Estimates, from a fitted model

Columns: ML-estimated elastic constant C12 [GPa]; ML-estimated nanoindentation hardness [GPa]; ML-estimated Debye temperature [K]; ML-estimated modulus of compression [gigapascals]; ML-estimated enthalpy of formation [eV per atom]
NbNiMo, 170, 8.8, 400, 237, -0.17
Li<sub>6</sub>LaAlS<sub>6</sub>, 29, 2.46, 400, 45.8, -1.67
CaWF<sub>6</sub>, 10, 3.48, 250, 35.2, -3.15
LuRh2B2C, 180, 10.0, 330, 219, -0.59
CaHg3, 37, 1.22, 150, 44.2, -0.43
ZrBe<sub>2</sub>O<sub>4</sub>, 120, 15.2, 760, 189, -3.39
ClF, 5.4, 0.67, 170, 7.7, -0.50
BaFe2B9, 90, 24.1, 770, 176, -0.35
Co<sub>1.11</sub>Fe<sub>1.89</sub>O<sub>4</sub>, 150, 8.3, 530, 179, -1.63
Be<sub>0.07</sub>Zn<sub>0.93</sub>O (No. 186), 120, 5.2, 450, 145, -1.88
MoC, 220, 23.0, 760, 351, -0.19
HfGaPt, 130, 7.1, 280, 183, -0.98
Ca<sub>5</sub>ZnSn<sub>3</sub>, 23, 2.50, 280, 42.6, -0.65
MnEu<sub>0.2</sub>F<sub>1.8</sub> (No. 136), 67, 3.33, 350, 76, -2.93
Sm<sub>21</sub>Fe<sub>8</sub>Bi<sub>7</sub>C<sub>12</sub> (No. 225), 49, 4.77, 240, 87, -0.58
Sc<sub>2</sub>Tl<sub>3</sub>In<sub>3</sub>S<sub>9</sub>, 30, 1.64, 230, 46.8, -1.10